Surrogate-model predictions

Formula & Theory & Remark & Work of separation [J/m²] \\
\hline
KZnF$_{3}$(100) (Pm$\bar{3}$m) with a MoN(10$\bar{1}$0) (P6$_{3}$mc) overlayer & ML-estimated r2SCAN+rVV10 & this method failed a lab check: work of separation & 1.6 \\